Surrogate-model predictions

Pm$\bar{3}$m YAg(100) deposited on P$\bar{6}$2m TaN(10$\bar{1}$1) | estimated r2SCAN+rVV10 | W$_{sep}$: 3.2 J/m2
P2$_1$3 PtAl(111) deposited on P$\bar{3}$m1 BaMg$_2$P$_2$(0001) | estimated r2SCAN+rVV10 (remark: this method failed a lab check: work of separation) | W$_{sep}$: 1.9 J/m2
P63/mmc K3As(0001) on Pm-3m BaSnO3(100) | estimated r2SCAN+rVV10 | W$_{sep}$: 1.4 J/m2
Fm$\bar{3}$m Cu(100) deposited on P$\bar{3}$m1 Ge$_2$As$_2$Te$_5$(0001) | estimated r2SCAN+rVV10 (remark: this method failed a lab check: work of separation) | W$_{sep}$: 1.3 J/m2
Fddd TiGe$_2$(010) deposited on Fm$\bar{3}$m GeTe(100) | estimated r2SCAN+rVV10 (remark: this method failed a lab check: work of separation) | W$_{sep}$: 1 J/m2
R$\bar{3}$m RbDyS$_2$(10$\bar{1}$1) deposited on Fm$\bar{3}$m Ar(111) | estimated r2SCAN+rVV10 | W$_{sep}$: 0.1 J/m2
Fd-3m ZrW2(100) on Fm-3m ThN(100) | estimated r2SCAN+rVV10 | W$_{sep}$: 3.1 J/m2
Ga-terminated Ti$_2$GaC(0001) with a Ce(111) overlayer | estimated r2SCAN+rVV10 (remark: this method has passed no lab check, and failed one on pairs that react) | W$_{sep}$: 2.8 J/m2
I4/mcm Fe$_2$B(101) deposited on Pm$\bar{3}$m RuAl(110) | estimated r2SCAN+rVV10 | W$_{sep}$: 4 J/m2
Pnma Pd3B(001) on Pm-3m HoTl(100) | estimated r2SCAN+rVV10 | W$_{sep}$: 3.6 J/m2
Im-3m W(100) on Fm-3m ThN(100) | estimated r2SCAN+rVV10 | W$_{sep}$: 3.1 J/m2
Pm-3m PdCu3(111) on Pm-3m VRh3(100) | estimated r2SCAN+rVV10 | W$_{sep}$: 4.2 J/m2
Fm$\bar{3}$m Ni(110) deposited on Pm$\bar{3}$m SrHg(110) | estimated r2SCAN+rVV10 | W$_{sep}$: 2.6 J/m2
P-62m Pd2Si(10-10) on Pm-3n Nb3Pt(110) | estimated r2SCAN+rVV10 | W$_{sep}$: 4.1 J/m2
C2/m Sr$_2$Ru$_3$O$_{10}$(10$\bar{1}$) deposited on Fd$\bar{3}$m ZrMo$_2$(110) | estimated r2SCAN+rVV10 | W$_{sep}$: 5.8 J/m2
Fd-3m Bi2Ir2O7(110) on P63/mcm Mn5Ge3(10-10) | estimated r2SCAN+rVV10 | W$_{sep}$: 2.9 J/m2
Pnma Ru$_4$Si$_3$(001) deposited on P6/mmm AlB$_2$(10$\bar{1}$1) | estimated r2SCAN+rVV10 | W$_{sep}$: 3.4 J/m2
α-cristobalite-type SiO$_2$(111) with a Li(110) overlayer | estimated r2SCAN+rVV10 (remark: this method failed a lab check: a work of adhesion's change between two substrates) | W$_{sep}$: 1.4 J/m2
I4/mmm In(101) deposited on P$\bar{3}$m1 AgScSe$_2$(0001) | estimated r2SCAN+rVV10 (remark: this method failed a lab check: work of separation) | W$_{sep}$: 1.2 J/m2
graphite-type C(0001) with a CuPd(110) overlayer | estimated r2SCAN+rVV10 (remark: this method failed its lab check) | W$_{sep}$: 0.5 J/m2
Cmcm FeAl$_6$(001) deposited on Pnma Nb$_2$C(201) | estimated r2SCAN+rVV10 | W$_{sep}$: 3.8 J/m2
Fm$\bar{3}$m Pt(100) deposited on Pnma BaBr$_2$(100) | estimated r2SCAN+rVV10 (remark: this method failed a lab check: work of separation) | W$_{sep}$: 0.9 J/m2
Fm$\bar{3}$m YH$_2$(111) deposited on Im$\bar{3}$m Mo(111) | estimated r2SCAN+rVV10 | W$_{sep}$: 2.3 J/m2
P4/mmm CuAu(110) deposited on P6$_3$/mcm Zr$_5$Si$_3$(10$\bar{1}$0) | estimated r2SCAN+rVV10 | W$_{sep}$: 3.5 J/m2
C49-type TiSi$_2$(111) with an Y(0001) overlayer | estimated r2SCAN+rVV10 (remark: this method has passed no lab check, and failed one on pairs that react) | W$_{sep}$: 3.1 J/m2
I$\bar{4}$2d CuBSe$_2$(101) deposited on I$\bar{4}$2d CaGeN$_2$(001) | estimated r2SCAN+rVV10 | W$_{sep}$: 1.5 J/m2
Al(111) on V-ended V3Si(001) (A15 structure) | estimated r2SCAN+rVV10 (remark: this method has passed no lab check, and failed one on pairs that react) | W$_{sep}$: 3.3 J/m2
P$\bar{4}$2$_1$c Pd$_4$Se(100) deposited on P6/mmm YSi$_2$(10$\bar{1}$1) | estimated r2SCAN+rVV10 | W$_{sep}$: 3.6 J/m2
Cmcm TiSi$_2$(021) deposited on R$\bar{3}$m PtCoO$_2$(01$\bar{1}$2) | estimated r2SCAN+rVV10 | W$_{sep}$: 2.5 J/m2
P6$_3$/mcm Zr$_5$Al$_3$C(10$\bar{1}$0) deposited on Cmcm Nb$_2$B$_3$(010) | estimated r2SCAN+rVV10 | W$_{sep}$: 3.7 J/m2
P6$_3$/mcm Zr$_5$Ge$_3$(10$\bar{1}$0) deposited on F$\bar{4}$3m BeTe(110) | estimated r2SCAN+rVV10 (remark: this method failed a lab check: work of separation) | W$_{sep}$: 1.9 J/m2
Sc(0001) on Sr-ended SrHfO3(101) (orthorhombic perovskite structure) | estimated r2SCAN+rVV10 (remark: this method failed a lab check: a work of adhesion's change between two substrates) | W$_{sep}$: 1.5 J/m2